Compound & Theory & Remark & Electron Schottky barrier [eV] \\
\hline
fcc Au(111)/tetragonal CuAlS$_2$(110) & ML-r²SCAN+rVV10 with HSE06 band edges & this method failed a lab check & 1.9 \\
hexagonal La(0001)/cubic LiBr(110) & ML-r²SCAN+rVV10 with HSE06 band edges & this method failed a lab check & 1.6 \\